Ba3Sm3YAl12Co in R3m by ML-r2SCAN meta-GGA => modulus of rigidity 42.7 GPa
TaV14Ir in P4/mmm by ML-r2SCAN meta-GGA => bare plasma frequency ω_pl 5.83 eV
ZnCdIn8As8Se2 in P3, silicon-on-arsenic substitution by ML-r2SCAN+rVV10 with HSE06 band edges (remark: further charges may be stable) => trap level E_t − E_v (0/-) 0.02 eV
VMnRu4 in C2/m by ML-r2SCAN meta-GGA => bulk modulus B 245 GPa
Pb2YCu2Si2S in R-3m by ML-DFT (PBEsol) => ρ(300 K) 27.6 uOhm cm
Mg3Sb2As4 in Pmma by ML-r2SCAN+rVV10 => enthalpy of formation -0.36 eV per atom
LaLu2N3 in P-3m1 by ML-r2SCAN meta-GGA => direction-averaged phonon thermal conductivity of the isotopically pure crystal at room temperature from the Boltzmann transport equation with r2SCAN 7.9 W/(m·K)
EuAgP4O12 in P21/c, manganese-on-europium substitution by ML-r2SCAN with HSE06 band edges (remark: further charges may be stable) => trap level E_t − E_v (0/-) 1.93 eV